Machine-learning estimates for real and hypothetical materials.

ZrFe4Be8 [I4/mmm] / ML-r2SCAN, from the Fermi surface / ⟨ω_p⟩ 3.88 eV
monoclinic Zn5Pt6Cu [C2/m, no. 12] / ML-r2SCAN / unscreened plasma frequency 6.81 eV
Sr2CaLa3Ni3 [Cmmm] / ML-r2SCAN / unscreened plasma frequency 2.35 eV
Sc3FePt2Cu3 [P-62m] / ML-r2SCAN / unscreened plasma frequency 3.04 eV
La5Pd2Ga [I4/mcm] / ML-r2SCAN / unscreened plasma frequency 2.16 eV
orthorhombic Tb2PtCu3 [Fmmm, no. 69] / ML-r2SCAN / unscreened plasma frequency 4.62 eV
monoclinic Co14NiPd [Cm, no. 8] / ML-r2SCAN / unscreened plasma frequency 5.85 eV
HfCrIn2Si4Mo [P-1] / ML-r2SCAN / unscreened plasma frequency 2.28 eV
cubic LiScCuAl [F-43m, no. 216] / ML-r2SCAN / unscreened plasma frequency 3.54 eV
MgAuZn [Cmcm] / ML-r2SCAN / unscreened plasma frequency 7.01 eV
tetragonal Cs3NpTi16N21 [P4/nmm, no. 129] / ML-r2SCAN / unscreened plasma frequency 2.21 eV
La2FeGaO [P4/mmm] / ML-r2SCAN / unscreened plasma frequency 3.01 eV